# Output of a DFT surrogate for real and hypothetical materials (not calculations)

SrMnAl4 [Pmma]
functional: ML-DFT (r2SCAN)
modulus of elasticity in shear: 44.3 GPa

amorphous Hf-Si-Se (25 at.% Si and 25 at.% Se, balance Hf)
functional: ML-r²SCAN with HSE06's shift
remark: a learned potential made the glass; this method failed a lab check
predicted Tauc-plot optical bandgap: 2.61 eV

Ag2MnSiSe4 [I-42m], (001) surface
functional: ML-r²SCAN+rVV10
surface formation energy: 0.43 J m-2

Co3BiGeZn [P-6m2]
functional: ML-DFT (r2SCAN)
predicted band gap: 0.00 eV